1. monoclinic BaFeRuPtO2F8 [C2/c]: ML-r²SCAN conduction-band effective mass along c 8.8 m₀